| crystal | space group | method | refractive index at 589 nm (along c) |
|---|---|---|---|
| rubidium gallium oxide Rb$_{3}$Ga$_{2}$O$_{4}$ | Cmcm, orthorhombic | ML-r2SCAN shifted to the HSE06 gap | 1.86 |
| Sn3SBr3I4 | P3m1 | ML-r2SCAN+rVV10 shifted to the HSE06 gap | 2.64 |